Machine-learning estimates, not calculations

ML-HSE06 run on bulk 2H-WSe2, complex of one Re atom in place of a host W atom and a single Al atom replacing W at nearest-neighbour separation finished: binding energy in the neutral charge state = 1.37 eV
ML-HSE06 run on monoclinic HfO2, Sn_Hf substitution beside O replacing a Hf atom finished: energy lowering upon pairing, O_Hf(-4) + Sn_Hf(-2) → O_Hf–Sn_Hf(-6) = -0.34 eV
surrogate HSE06 run on Hf0.5Zr0.5O2 in hafnia's polar orthorhombic form, with Hf and Zr in alternate (001) planes, In at a Hf site beside Ca at a Hf site finished: pair binding energy (Ca_Hf(-2) + In_Hf(-1) → Ca_Hf–In_Hf(-3)) = -0.27 eV
ML-HSE06 run on alpha-quartz SiO2, nearest-neighbour configuration of Ge at a site normally held by Si and the Ca_Si substitutional defect finished: neutral-state association energy = 0.44 eV
surrogate HSE06 run on monoclinic ZrO2, interstitial Fe directly beside substitutional Mg on the Zr site finished: energy gain upon Mg_Zr(-2) + Fe_i(+1) → Mg_Zr–Fe_i(-1) = 1.05 eV
ML-predicted HSE06 run on zinc-blende GaP (F-43m), interstitial Co and Be occupying one Ga site on neighbouring sites finished: charge-conserving binding energy for Be_Ga(-1) + Co_i(+1) → Be_Ga–Co_i(0) = 0.73 eV
ML-predicted HSE06 run on rutile SnO2 (P42/mnm), Na on Sn's site next to P on Sn's site finished: binding energy (positive if they attract) (Na_Sn(+1) + P_Sn(+1) → Na_Sn–P_Sn(+2)) = 0.98 eV
surrogate HSE06 run on C-type Sc2O3, nearest-neighbor pair of a H interstitial and P on the O site finished: binding energy (positive if they attract) (between neutral defects) = 4.25 eV